Rough figures, taken from calculations and perturbed at random.

With approximate HSE06 + spin-orbit coupling, the hole barrier from the first layer into the second for the interface of Si with Si₀.₈₇₅Ge₀.₁₂₅, coherently strained to (001)-oriented Si₀.₅Ge₀.₅ is about 0.15 eV.
We consider the interface of In₀.₁₂₅Ga₀.₈₇₅As with In₀.₆₂₅Ga₀.₃₇₅P, coherently strained to (001)-oriented InP, for which the approximate HSE06 + spin-orbit coupling hole barrier from the first layer into the second is about 0.39 eV.
With the approximate HSE06 + spin-orbit coupling functional, the hole barrier from the first layer into the second for the interface of ZnTe with Zn₀.₂₅Cd₀.₇₅Se, coherently strained to (001)-oriented ZnTe works out to 0.60 eV.
Method: approximate HSE06 + spin-orbit coupling; property: hole barrier from the first layer into the second; structure: the interface of Al₀.₆₈₇₅Ga₀.₃₁₂₅As₀.₆₈₇₅P₀.₃₁₂₅ with Zn₀.₈₁₂₅Mg₀.₁₈₇₅S₀.₂₅Se₀.₇₅, coherently strained to (110)-oriented GaAs; value: 0.98 eV.
Approximate dielectric-dependent hybrid + spin-orbit coupling | the interface of β-In₀.₂₅Ga₁.₇₅O₃ with β-Ga₂O₃, coherently strained to (2̄01)-oriented β-In₀.₂₅Ga₁.₇₅O₃ (remark: this method failed a lab check: barrier for holes) | hole barrier from the first layer into the second | 0.18 eV
Within the approximate HSE06 + spin-orbit coupling approximation, the hole barrier from the first layer into the second for the interface of GaAs₀.₄₃₇₅Sb₀.₅₆₂₅ with AlAs₀.₃₇₅Sb₀.₆₂₅, coherently strained to (001)-oriented InP₀.₉₃₇₅Sb₀.₀₆₂₅ takes the value 0.27 eV.
For the interface of Al₀.₇₅Ga₀.₂₅As with Al₀.₁₂₅Ga₀.₈₇₅As, coherently strained to (001)-oriented In₀.₅Ga₀.₅P, the hole barrier from the first layer into the second expected from approximate HSE06 + spin-orbit coupling is -0.22 eV.
The hole barrier from the first layer into the second for Zn0.625Cd0.375S0.625Se0.3125Te0.0625/ZnSe on ZnSe(110), according to approximate HSE06 + spin-orbit coupling, is 0.1 eV.
The entry for the interface of InAs₀.₂₅P₀.₇₅ with InAs₀.₆₈₇₅P₀.₃₁₂₅, coherently strained to (001)-oriented InP records the approximate HSE06 + spin-orbit coupling hole barrier from the first layer into the second as about -0.1 eV.
According to approximate HSE06 + spin-orbit coupling, the hole barrier from the first layer into the second for the interface of InP with In₀.₉₃₇₅Ga₀.₀₆₂₅As₀.₁₂₅P₀.₈₇₅, coherently strained to (001)-oriented InP equals about -0.20 eV.
Based on approximate HSE06 + spin-orbit coupling, the hole barrier from the first layer into the second for the interface of Al₀.₇₅Ga₀.₂₅Sb with MgSe₀.₅Te₀.₅, coherently strained to (110)-oriented Al₀.₁₈₇₅Ga₀.₈₁₂₅Sb is estimated at about 1.91 eV.
Based on approximate HSE06 + spin-orbit coupling, the hole barrier from the first layer into the second for the interface of GaP₀.₂₅Sb₀.₇₅ with ZnSe₀.₆₂₅Te₀.₃₇₅, coherently strained to (110)-oriented InP is estimated at 0.95 eV.
Density functional theory with approximate HSE06 + spin-orbit coupling puts the hole barrier from the first layer into the second for AlP/AlAs0.3125P0.6875 on AlAs0.3125P0.6875(001) at -0.47 eV.
Note on the interface of Al₀.₃₇₅Ga₀.₆₂₅Sb with InAs, coherently strained to (001)-oriented GaSb: hole barrier from the first layer into the second with approximate HSE06 + spin-orbit coupling is 0.73 eV.
According to approximate HSE06 + spin-orbit coupling, the hole barrier from the first layer into the second for the interface of Si₀.₇₈₁₂₅Ge₀.₂₁₈₇₅ with Si₀.₃₇₅Ge₀.₆₂₅, coherently strained to (110)-oriented Si equals -0.3 eV.
For Zn0.5Cd0.5S/Ge on Ge(110), the hole barrier from the first layer into the second expected from approximate HSE06 + spin-orbit coupling is -1.94 eV.
